Ba7Pd3 (P63mc); ML-DFT (r2SCAN); Drude plasma energy ħΩ_p: 1.40 eV
MgTiO$_3$(0001)/Ni(001) interface; ML-r2SCAN+rVV10 (remark: this method failed a lab check); work of interfacial separation per unit area: 1.13 J/m2
BaZnO$_2$(0001) deposited on KCuO$_2$(010), coincidence cell 3; ML-r2SCAN+rVV10 (remark: this method failed a lab check); interface separation energy: 0.80 J/m2
Ca$_2$InNO$_6$ (P2$_1$/c, No. 14); ML-DFT (r2SCAN) (remark: without LO-TO splitting); top zone-centre optical mode: 951 cm⁻¹
I-43d Bi4Ge3O12(110) on I41/amd Mg2NF(001); ML-r2SCAN+rVV10 with HSE06 band edges; valence band offset (Bi$_4$Ge$_3$O$_{12}$ relative to Mg$_2$NF): -1.43 eV
Bi$_2$La$_4$O$_9$ (Pbam, No. 55), Pd$_{Bi}$ center; an ML model of the study of a defect (r2SCAN, against HSE06's band edges) (remark: further charges may be stable); mid-gap defect formation energy in the most favourable chemical-potential limit: 1.43 eV
AlSnB$_4$Os$_2$Ru$_2$ (R-3m, No. 166); ML-DFT (PBEsol); intrinsic resistivity at 300 K: 24.3 μΩ cm
Sc$_2$PbP (R-3m, No. 166); ML-DFT (r2SCAN); intrinsic resistivity at 300 K: 21.0 μΩ cm
Mg4Cu7AgSe8 (Pnnm), at 300 K; ML-r2SCAN+rVV10; isotope-pure lattice thermal conductivity (LTC): 0.65 W/mK
Co$_3$(SeO$_3$)$_3$·H$_2$O (P-1, No. 2), Se_Co + Co_Se antisite pair, charge: 0; ML-r2SCAN+U; energy cost of swapping two nearby atoms: 3.12 eV
TaSe$_3$(10-1)/cubic ZrO$_2$(111) interface; ML-r2SCAN+rVV10 with HSE06 band edges (remark: this method failed a lab check); electron barrier height: 2.27 eV
HfCoBi (F-43m, No. 216); ML-DFT (r2SCAN) (remark: without LO-TO splitting); top zone-centre optical mode: 212 cm⁻¹